| Crystal | Symmetry | System | Theory | Remark | Result |
|---|---|---|---|---|---|
| glassy Al33.3Y3.2Sc1.6Si1.6O60.3 | - | - | an ML model of a learned potential | - | mass density (ρ) 3.17 g cm⁻³ |
| CaOs3Sb2 | No. 12 | - | ML-r2SCAN meta-GGA | - | E_form -0.07 eV per atom |
| La2FeNiC2 | No. 111 | - | ML-r2SCAN+rVV10 | - | bulk modulus K 105 GPa |
| CoIr3 | No. 187 | - | ML-r2SCAN meta-GGA | - | plasma energy ħω_p 6.70 eV |
| Ti6V7C12(01-12) slab | No. 148 | - | ML-r2SCAN meta-GGA | - | γ_surf 1.77 J m⁻² |
| Rb2NaGaSb2 | No. 72 | - | ML-r2SCAN+rVV10 | - | m_h 1.00 m0 |
| monolayer BiOI on Sn(100) | - | - | ML-r2SCAN+rVV10 | - | unrelaxed work of separation W_sep 0.30 J m⁻² |
| LaPd2H6(111) slab | No. 65 | - | ML-r2SCAN meta-GGA | - | γ_surf 0.59 J m⁻² |
| Ba2HfO4 | I4/mmm | S on O's site | ML-r2SCAN with HSE06 band edges | further charges may be stable | ε(0/-1) − E_v 4.85 eV |
| glassy Hf27.3Mg13.5O41.5N17.8 | - | - | ML-r2SCAN with HSE06's shift | a learned potential made the glass; this method failed a lab check | estimated E_g (Tauc) 3.79 eV |
| La2Zr3Co8B2Ir7 | No. 99 | - | ML-r2SCAN meta-GGA | - | plasma energy ħω_p 2.50 eV |
| glassy Si19.2Al11.9B5.1O63.8 | - | - | ML-r2SCAN+rVV10 | a learned potential made the glass | E 71 GPa |